Estimates from a network trained on simulations for possibly hypothetical materials (not simulated directly).

Li3Rh5Si2 (P63/mmc), (0001) surface plane; ML-DFT (r2SCAN); work function: 3.4 eV
GeInSn7V7 (P-1), (113) surface plane; ML-DFT (r2SCAN); work function: 4.3 eV
GePtY2 (Pnnm), (011) surface plane; ML-DFT (r2SCAN); work function: 3.2 eV
NbGaSi (Cmcm), (130) surface; ML-DFT (r2SCAN); work function: 4.3 eV
Br2C3LiZr3 (P2/c), (100) surface plane; ML-DFT (r2SCAN); work function: 4.5 eV
B2HfTa2 (P4/mbm), (211) surface plane; ML-DFT (r2SCAN); work function: 4.0 eV
AsCoMn (P-62m), (11-20) surface plane; ML-DFT (r2SCAN); work function: 4.2 eV
RhCu2 (I4/mcm), (100) surface; ML-DFT (r2SCAN); work function: 4.7 eV
NbTe (P63/m), (10-10) surface plane; ML-r²SCAN+D4; work function: 4.2 eV
Ge6Sc5Zr5 (Amm2), (122) surface plane; ML-DFT (r2SCAN); work function: 3.7 eV
Cd2CoGa2 (I4/mmm), (107) surface plane; ML-DFT (r2SCAN); work function: 4.2 eV
Al3IrPa2 (P63/mmc), (10-10) surface plane; ML-DFT (r2SCAN); work function: 3.2 eV
Hf2Ti3 (Immm), (112) surface plane; ML-r²SCAN+rVV10; work function: 4.3 eV
BaCaGa2O2 (P2), (001) surface plane; ML-DFT (r2SCAN); work function: 1.9 eV
AgPd (Fd-3m), (111) surface plane; ML-DFT (r2SCAN); work function: 4.7 eV
AgCa2Ni (P2/m), (10-1) surface plane; ML-DFT (r2SCAN); work function: 2.8 eV